Approximate values: calculated results with some random noise added.

For the VBM of the first layer relative to the second layer for the interface of Zn0.625Mg0.375S0.6875Te0.3125 with ZnMgSe (Zn content 68.75%), coherently strained to (001)-oriented Zn0.6875Mg0.3125Se, the approximate HSE06 with spin–orbit coupling value is about 0.48 eV.
Property: VBM of the first layer relative to the second layer; system: β-AlIn0.25Ga0.75O3/β-Ga2O3 on β-Al0.25Ga1.75O3(−201) (remark: this method failed a lab check: barrier for holes); approximate dielectric-dependent hybrid with spin–orbit coupling value: about 0.10 eV.
Q: What is the approximate HSE06 with spin–orbit coupling VBM of the first layer relative to the second layer for the interface of SiSn (Sn content 6.25%) with SiGe (Ge content 12.5%), coherently strained to (110)-oriented Si? A: about -0.02 eV.
The VBM of the first layer relative to the second layer for the interface of AlN with In0.1875Al0.5Ga0.3125N, coherently strained to (0001)-oriented GaN (remark: this method failed a lab check: barrier for holes), according to approximate HSE06 with spin–orbit coupling, is about -0.26 eV.
Checked the approximate HSE06 with spin–orbit coupling VBM of the first layer relative to the second layer for the interface of AlGaSb (Al content 62.5%) with InAlAs (In content 87.5%), coherently strained to (001)-oriented InAs and got 0.41 eV.
Property: VBM of the first layer relative to the second layer; system: the interface of MgSSe (Se content 43.75%) with MgSeTe (Te content 18.75%), coherently strained to (001)-oriented InP; approximate HSE06 with spin–orbit coupling value: -1.00 eV.
Estimated VBM of the first layer relative to the second layer for the interface of AlAsP (P content 25%) with GaAsP (P content 56.25%), coherently strained to (001)-oriented AlAs0.8125P0.1875 (approximate HSE06 with spin–orbit coupling): about -0.3 eV.
System: GaAs/In0.1875Ga0.8125As0.75P0.25 on GaAs(001); functional: approximate HSE06 with spin–orbit coupling; VBM of the first layer relative to the second layer: -0.06 eV.
Entry for the interface of LaAl0.75Y0.25O3 with SrSnO3, coherently strained to (001)-oriented LaGa0.5In0.5O3: approximate dielectric-dependent hybrid with spin–orbit coupling VBM of the first layer relative to the second layer = about 0.6 eV.
Modelling the interface of In0.875Al0.125As0.1875P0.8125 with In0.625Al0.375As0.9375P0.0625, coherently strained to (110)-oriented InP with approximate HSE06 with spin–orbit coupling, one finds that the VBM of the first layer relative to the second layer is -0.27 eV.
The short answer is that the approximate HSE06 with spin–orbit coupling VBM of the first layer relative to the second layer for the interface of In0.5625Ga0.4375As0.0625P0.9375 with In0.25Al0.75As0.8125P0.1875, coherently strained to (001)-oriented GaAs is about 0.20 eV.
Based on approximate dielectric-dependent hybrid with spin–orbit coupling, the VBM of the first layer relative to the second layer for the interface of NaTaO3 with K0.5Na0.5TaO3, coherently strained to (001)-oriented NaTaO3 is estimated at -0.25 eV.
